# ML estimates for known or invented materials

| crystal | functional | remark | density [g/cm³] |
|---|---|---|---|
| a-Ga$_{12.8}$Zn$_{9.7}$Sc$_{8.5}$Ta$_{7.8}$O$_{61.2}$ | ML-r²SCAN+rVV10 | a learned potential made the glass | 5.8 |